# Neural-network predictions for known or invented materials

When HgInBiSe4 (mercury indium bismuth selenide) (I-4, no. 82) is calculated with ML-r2SCANh, the ε(0) is 23.
We ran ML-DFT (r2SCAN) on Zn2SnS4 (zinc tin sulfide) (I-4, no. 82) and found that its ε(0) is 9.
When Cs6NpO6 (cesium neptunium oxide) (R-3, no. 148) is calculated with ML-r2SCAN and HSE06, the ε(0) is 11.
We ran ML-DFT (r2SCAN) on Ba3Ac3Ga2H4N6 (P-1) and found that its ε(0) is 26.